{"compound": "Ca₂Zn₃Al₄", "space_group": "R-3m", "method": "ML-r2SCAN meta-GGA", "reflectance at 550 nm [%]": 65.9}
{"compound": "LaAu", "space_group": "Pnma", "method": "ML-r2SCAN meta-GGA", "reflectance at 550 nm [%]": 56.7}
{"compound": "Mn₁₀Ge₃Pd₂Pt₁₀Au₁₂", "space_group": "P-3m1", "method": "ML-r2SCAN meta-GGA", "reflectance at 550 nm [%]": 52.6}
{"compound": "Co₂MoIn", "space_group": "P4/mmm", "method": "ML-r2SCAN meta-GGA", "reflectance at 550 nm [%]": 54.2}
{"compound": "Ta6Mn7", "space_group": "R-3m", "method": "ML-r2SCAN meta-GGA", "reflectance at 550 nm [%]": 58.8}
{"compound": "W₂PtC", "space_group": "P6₃/mmc", "method": "ML-r2SCAN meta-GGA", "reflectance at 550 nm [%]": 55.6}
{"compound": "Y5TiAlZn10Ag", "space_group": "P-3m1", "method": "ML-r2SCAN meta-GGA", "reflectance at 550 nm [%]": 55.5}
{"compound": "La₃Au₃Zn₈", "space_group": "C2/m", "method": "ML-r2SCAN meta-GGA", "reflectance at 550 nm [%]": 62.2}